Estimates, from a fitted model

# ML-estimated melting point [K]; ML-estimated atomic volume [Å^3]; ML-estimated thermal conductivity κ [W/(m K)]; ML-estimated Youngs modulus [GPa]
Cs2SeBr6 (cesium hexabromoselenate) 899 34.1 0.498 18.1
YCoGa 1370 18.16 6.8 125
TmPt4 2237 16.99 21.2 214
Er26Mg9Ni8 1023 25.3 5.8 63
Fe0.963Pt0.107Te 1164 21.1 1.74 57
TaGa2 (space group P6/mmm) 1510 16.90 15.1 192
Si2Al 970 17.44 55 114
Cd(BeSb)2 1124 20.6 4.34 70
Cs3CeMn3I12 801 43.8 0.461 13.9
Cs2PdI4 (space group Cmcm) 681 49.9 0.69 10.9
Ca0.75Sr0.25F2 1548 14.14 4.18 99
SnAu3 885 18.26 40.6 60
BaK2Ni(AsO4)2 1466 14.96 1.92 77
GdO2 2426 13.23 5.3 167
FeAs4N3Cl14 346 26.5 1.05 14.7
LiTi2BiO6 1424 11.69 1.75 142
Rb3PbI5 775 46.4 0.373 14.3
Cs2OsCl6 762 29.6 0.75 15.6
Hf2Rb5 (space group P4/mbm) 560 60.6 8.9 6.1
Ge(Zn2S3)2 1432 20.3 2.79 77
SrIn 1118 33.9 17.4 39.6
SbBr5 (antimony pentabromide) 317 36.6 0.79 11.8
Rb3Ni 462 57.4 19.1 4.63
Ga3O7 1385 11.01 7.5 168